Compound & Space group & Case & Theory & Result \\
\hline
Pb2HoTaO6 & P21/c, No. 14 & for T = 300 K & ML-r2SCAN & isotopically pure lattice thermal conductivity 1.34 W/(m K) \\
Mg4ZnSe5 & I-4, No. 82 & temperature: 300 & ML-r²SCAN+rVV10 & mean lattice thermal conductivity with one isotope of each element at 300 K by the Boltzmann equation in r2SCAN 15.1 W/(m K) \\
LaSeBr & Pnma & at 300 K & ML-r²SCAN+rVV10 & isotopically pure lattice thermal conductivity 1.83 W/(m K) \\
CaGa10O16 & R3m, No. 160 & - & ML-r2SCAN & mean lattice thermal conductivity with one isotope of each element at 300 K by the Boltzmann equation in r2SCAN 4.0 W/(m K) \\
Mg3NiO4 & Cm & - & ML-r2SCAN & mean lattice thermal conductivity with one isotope of each element at 300 K by the Boltzmann equation in r2SCAN 36 W/(m K) \\
Eu2Y4Ni5W2O20 & P-1, No. 2 & for T = 300 K & ML-r²SCAN+U & isotopically pure lattice thermal conductivity 3.4 W/(m K) \\
ZrPtSi & F-43m & temperature: 300 & ML-r2SCAN & mean lattice thermal conductivity with one isotope of each element at 300 K by the Boltzmann equation in r2SCAN 20.9 W/(m K) \\
Th3Mg2ZnAs3P3 & P-1 & - & ML-r2SCAN & mean lattice thermal conductivity with one isotope of each element at 300 K by the Boltzmann equation in r2SCAN 2.59 W/(m K) \\
La3NiAlS7 & P63 & at 300 K & ML-r2SCAN & isotopically pure lattice thermal conductivity 1.73 W/(m K) \\
CaSc2CuO5 & P4/mbm, No. 127 & for T = 300 K & ML-r2SCAN & isotopically pure lattice thermal conductivity 3.7 W/(m K) \\
Na3Sm3Ti4ZnO15 & Pnma & at 300 K & ML-r2SCAN & isotopically pure lattice thermal conductivity 2.20 W/(m K) \\
Na9GdSi4S12 & C2, No. 5 & temperature: 300 & ML-r²SCAN+rVV10 & mean lattice thermal conductivity with one isotope of each element at 300 K by the Boltzmann equation in r2SCAN 1.05 W/(m K) \\
LiCa2C3H & P4/mbm, No. 127 & for T = 300 K & ML-r2SCAN & isotopically pure lattice thermal conductivity 5.3 W/(m K) \\
KNaB12H12 & P1 & temperature: 300 & ML-r2SCAN & mean lattice thermal conductivity with one isotope of each element at 300 K by the Boltzmann equation in r2SCAN 0.96 W/(m K) \\
BaMnRhO6 & P312, No. 149 & for T = 300 K & ML-r2SCAN & isotopically pure lattice thermal conductivity 5.5 W/(m K) \\
Pb2CdI6 & P-31m, No. 162 & for T = 300 K & ML-r²SCAN+rVV10 & isotopically pure lattice thermal conductivity 0.55 W/(m K) \\